Within ML-r2SCAN meta-GGA, monoclinic TlCd2Br5 (space group P21/m) is found to have an ε_∞ of 4.1.
Within ML-HSE06 + spin-orbit coupling, the GaAs0.6875Sb0.3125/In0.6875Al0.3125As heterojunction, coherently strained to (001)-oriented InP (remark: this method failed a lab check) is found to have a barrier height for holes going from GaAs0.6875Sb0.3125 to In0.6875Al0.3125As of 0.5 eV.
Within ML-r2SCAN+rVV10, Na(111) on top of Cr3C2(001) (remark: this method failed a lab check) is found to have a work of separation (WoS) of 1.3 J/m^2.
In0.625Al0.375P/In0.3125Ga0.6875As on GaP(110) was studied in ML-HSE06 + spin-orbit coupling (remark: this method failed a lab check), where its barrier height for holes going from In0.625Al0.375P to In0.3125Ga0.6875As equals -0.8 eV.
Within ML-r2SCAN+rVV10, a-Si–B–O–N (23.7 at.% Si, 17.2 at.% B, 30.7 at.% O and 28.4 at.% N) (remark: a learned potential made the glass) is found to have a formation energy per atom of -1.8 eV/atom.
Within ML-r2SCAN with HSE06's shift, a-Al–Si–O–N (22.4 at.% Al, 16.2 at.% Si, 52.2 at.% O and 9.2 at.% N) (remark: a learned potential made the glass; this method failed a lab check) is found to have an estimated Tauc band gap of 5.7 eV.
a-SiO2 covered by crystalline MoNbC2 was studied in ML-r2SCAN meta-GGA (remark: a learned potential made the glass; this method failed a lab check), where its effective work function equals 4.2 eV.
a-SiSbSeS (atomic ratio Si:Sb:Se:S = 9:8:16:67) was studied in an ML model of a learned potential, where its density (d) equals 2.6 g/cm^3.